PbSnO3/AgNbO3 heterostructure on a (001) KTaO3 substrate by an ML model of a dielectric-dependent hybrid + spin-orbit coupling (remark: this method failed a lab check) => hole barrier from the first layer into the second -0.3 eV
BiScO3/Ba0.5Sr0.5HfO3 on SrTiO3(001) by an ML model of a dielectric-dependent hybrid + spin-orbit coupling (remark: this method failed a lab check) => hole barrier from the first layer into the second 1.4 eV
BiScO3/La0.5Bi0.5In0.5Lu0.5O3 heterostructure on a (001) Ba0.5Pb0.5Hf0.25Sn0.75O3 substrate by an ML model of a dielectric-dependent hybrid + spin-orbit coupling (remark: this method failed a lab check) => hole barrier from the first layer into the second -0.1 eV
LaAlxLu1−xO3 (x = 0.5)/Ba0.5Sr0.5Zr0.75Sn0.25O3 heterostructure on a (001) NdScO3 substrate by an ML model of a dielectric-dependent hybrid + spin-orbit coupling (remark: this method failed a lab check) => hole barrier from the first layer into the second 0.8 eV
BaHf0.75Ge0.25O3/LaAl0.5Y0.5O3 on LaInO3(001) by an ML model of a dielectric-dependent hybrid + spin-orbit coupling (remark: this method failed a lab check) => hole barrier from the first layer into the second -0.4 eV
CaxPb1−xSnO3 (x = 0.5)/BaxSr1−xZrO3 (x = 0.5) heterostructure on a (001) SrTiO3 substrate by an ML model of a dielectric-dependent hybrid + spin-orbit coupling (remark: this method failed a lab check) => hole barrier from the first layer into the second 1.2 eV
PbSnO3/Ba0.5Pb0.5SnO3 on Sr0.5Pb0.5HfO3(001) by an ML model of a dielectric-dependent hybrid + spin-orbit coupling (remark: this method failed a lab check) => hole barrier from the first layer into the second 0.5 eV
β-Al0.5In0.25Ga1.25O3/β-AlxIn1−xGaO3 (x = 0.75) heterostructure on a (001) β-Al0.75Ga1.25O3 substrate by an ML model of a dielectric-dependent hybrid + spin-orbit coupling (remark: this method failed a lab check) => hole barrier from the first layer into the second 0.1 eV
KTa0.25Sb0.75O3/LaSc0.75Y0.25O3 on KNbO3(001) by an ML model of a dielectric-dependent hybrid + spin-orbit coupling (remark: this method failed a lab check) => hole barrier from the first layer into the second -0.6 eV
BaTi0.5Ge0.5O3/PbZr0.5Ti0.5O3 on KTaO3(001) by an ML model of a dielectric-dependent hybrid + spin-orbit coupling (remark: this method failed a lab check) => hole barrier from the first layer into the second -0.9 eV
PbTiO3/BiScO3 heterostructure on a (001) LSAT substrate by an ML model of a dielectric-dependent hybrid + spin-orbit coupling (remark: this method failed a lab check) => hole barrier from the first layer into the second 0.2 eV
β-Al0.75In0.25GaO3/β-Al1.5In0.25Ga0.25O3 on β-In0.25Ga1.75O3(010) by an ML model of a dielectric-dependent hybrid + spin-orbit coupling (remark: this method failed a lab check) => hole barrier from the first layer into the second 0.2 eV
β-(AlxGa1−x)2O3 (x = 0.375)/β-Al1.25In0.25Ga0.5O3 heterostructure on a (010) β-Al1.25In0.5Ga0.25O3 substrate by an ML model of a dielectric-dependent hybrid + spin-orbit coupling (remark: this method failed a lab check) => hole barrier from the first layer into the second 0.2 eV
SrZrO3/KNbO3 on SrTiO3(001) by an ML model of a dielectric-dependent hybrid + spin-orbit coupling (remark: this method failed a lab check) => hole barrier from the first layer into the second -0.3 eV
NaTaxNb1−xO3 (x = 0.25)/SrTiO3 heterostructure on a (001) Sr0.5Pb0.5Hf0.75Sn0.25O3 substrate by an ML model of a dielectric-dependent hybrid + spin-orbit coupling (remark: this method failed a lab check) => hole barrier from the first layer into the second -0.1 eV
β-Al1.25In0.5Ga0.25O3/β-AlxIn1−xGaO3 (x = 0.75) heterostructure on a (001) β-Al1.5In0.5O3 substrate by an ML model of a dielectric-dependent hybrid + spin-orbit coupling (remark: this method failed a lab check) => hole barrier from the first layer into the second -0.1 eV
β-(AlxGa1−x)2O3 (x = 0.375)/β-Al1.25In0.5Ga0.25O3 heterostructure on a (001) β-Al0.25In0.25Ga1.5O3 substrate by an ML model of a dielectric-dependent hybrid + spin-orbit coupling (remark: this method failed a lab check) => hole barrier from the first layer into the second 0.1 eV
β-Al0.25In0.25Ga1.5O3/β-(AlxGa1−x)2O3 (x = 0.25) heterostructure on a (−201) β-In0.25Ga1.75O3 substrate by an ML model of a dielectric-dependent hybrid + spin-orbit coupling (remark: this method failed a lab check) => hole barrier from the first layer into the second 0.1 eV
Ba0.5Ca0.5Zr0.75Ge0.25O3/BiLuO3 heterostructure on a (001) LaScO3 substrate by an ML model of a dielectric-dependent hybrid + spin-orbit coupling (remark: this method failed a lab check) => hole barrier from the first layer into the second -1.5 eV
LaxBi1−xScO3 (x = 0.5)/SrZrO3 heterostructure on a (001) SrTiO3 substrate by an ML model of a dielectric-dependent hybrid + spin-orbit coupling (remark: this method failed a lab check) => hole barrier from the first layer into the second 1.3 eV
KTaxSb1−xO3 (x = 0.5)/LaGaO3 heterostructure on a (001) LSAT substrate by an ML model of a dielectric-dependent hybrid + spin-orbit coupling (remark: this method failed a lab check) => hole barrier from the first layer into the second -0.5 eV
SrxPb1−xHfO3 (x = 0.5)/YInO3 heterostructure on a (001) YInO3 substrate by an ML model of a dielectric-dependent hybrid + spin-orbit coupling (remark: this method failed a lab check) => hole barrier from the first layer into the second 0.5 eV
β-(AlxGa1−x)2O3 (x = 0.75)/β-AlxIn1−xGaO3 (x = 0.75) heterostructure on a (001) β-Al2O3 substrate by an ML model of a dielectric-dependent hybrid + spin-orbit coupling (remark: this method failed a lab check) => hole barrier from the first layer into the second -0.4 eV
β-Al1.25In0.25Ga0.5O3/β-Al0.5In0.25Ga1.25O3 on β-Al1.25In0.25Ga0.5O3(001) by an ML model of a dielectric-dependent hybrid + spin-orbit coupling (remark: this method failed a lab check) => hole barrier from the first layer into the second -0.3 eV
SrHfO3/PbZrxGe1−xO3 (x = 0.25) heterostructure on a (001) K0.5Ag0.5Ta0.25Nb0.75O3 substrate by an ML model of a dielectric-dependent hybrid + spin-orbit coupling (remark: this method failed a lab check) => hole barrier from the first layer into the second -1.2 eV
PbTiO3/SrxPb1−xTiO3 (x = 0.5) heterostructure on a (001) K0.5Ag0.5NbO3 substrate by an ML model of a dielectric-dependent hybrid + spin-orbit coupling (remark: this method failed a lab check) => hole barrier from the first layer into the second 0.1 eV
PbSnxTi1−xO3 (x = 0.5)/LaInO3 heterostructure on a (001) BaZr0.5Sn0.5O3 substrate by an ML model of a dielectric-dependent hybrid + spin-orbit coupling (remark: this method failed a lab check) => hole barrier from the first layer into the second 0.6 eV
β-Al0.75In0.25GaO3/β-Al0.5In0.25Ga1.25O3 on β-Ga2O3(001) by an ML model of a dielectric-dependent hybrid + spin-orbit coupling (remark: this method failed a lab check) => hole barrier from the first layer into the second -0.1 eV
KxNa1−xSbO3 (x = 0.5)/LaxBi1−xGaO3 (x = 0.5) heterostructure on a (001) PbHfO3 substrate by an ML model of a dielectric-dependent hybrid + spin-orbit coupling (remark: this method failed a lab check) => hole barrier from the first layer into the second -0.8 eV
BaZrO3/LaLuO3 on Sr0.5Pb0.5Zr0.75Sn0.25O3(001) by an ML model of a dielectric-dependent hybrid + spin-orbit coupling (remark: this method failed a lab check) => hole barrier from the first layer into the second -0.8 eV
SrZr0.75Hf0.25O3/BiLuO3 on PrScO3(001) by an ML model of a dielectric-dependent hybrid + spin-orbit coupling (remark: this method failed a lab check) => hole barrier from the first layer into the second -1.5 eV
Ca0.5Pb0.5Sn0.75Ti0.25O3/PbSnxTi1−xO3 (x = 0.5) heterostructure on a (001) LaAl0.75Y0.25O3 substrate by an ML model of a dielectric-dependent hybrid + spin-orbit coupling (remark: this method failed a lab check) => hole barrier from the first layer into the second 0.0 eV